Estimated by a model fitted to DFT

sapphire (aluminum oxide), Mg–Si complex (Mg_Al–Si_O)
functional: ML-HSE06
association energy (neutral defects, positive means attraction): 3.11 eV

tetragonal STO, Hf–La complex (Hf_Sr–La_Sr)
functional: ML-predicted HSE06
association energy (neutral defects, positive means attraction): -0.09 eV